Estimates, from a fitted model

# ML-estimated volume per atom [Å^3]; ML-estimated formation enthalpy [eV/atom]; ML-estimated melting point [K]
RuInSb (ruthenium indium antimonide) 20.6 -0.20 1401
LiLa2Mg2SnRh7 17.50 -0.58 1524
CrLi6RbO6 10.93 -2.10 1191
CoMnBa$_2$ClF$_7$ 16.26 -3.27 1204
H8MoI2Br3O3 17.68 -0.79 476
AgHg$_2$O$_4$V 15.00 -1.21 1144
Ni$_3$Cu$_{0.4}$Sn$_{0.6}$N$_{0.86}$ (nickel copper tin nitride) 11.36 -0.12 1268
CaY$_2$Cu$_2$O$_6$ (calcium yttrium copper oxide) 12.29 -2.68 1867
Bi3Zn2CsO7 18.14 -1.45 1152
Er$_2$WO$_6$ (erbium tungsten oxide) 12.34 -3.28 2269
LiInTe$_2$S$_8$ 24.2 -0.34 753
Mg$_{0.37}$Fe$_{0.63}$O (magnesium iron oxide) 9.91 -2.07 1850
Sr4CoSbO8 14.03 -2.59 1773
CaAlCuGe2O9 13.25 -2.23 1499
NdMgGe$_2$ (neodymium magnesium germanide) 21.6 -0.66 1439
KTbP$_2$H$_2$CO$_7$ 12.72 -2.31 1069
KDy$_3$GeS$_7$ 22.0 -1.81 1510
ErGaO3 11.82 -3.14 2126
EuRhSe$_2$ (europium rhodium selenide) 22.1 -1.26 1442
Ag$_3$Al$_6$Y$_2$Br$_{15}$O$_6$ 27.3 -1.95 740
Hg$_2$InSbF$_4$ 19.46 -1.68 724
Eu$_2$Rh$_3$F$_{13}$ (europium rhodium fluoride) 13.63 -2.64 976
PbCrAs$_2$O$_9$ 13.59 -1.50 956
P$_{12}$H$_{20}$Br$_8$N$_2$Ni$_3$O$_2$ 16.20 -0.39 475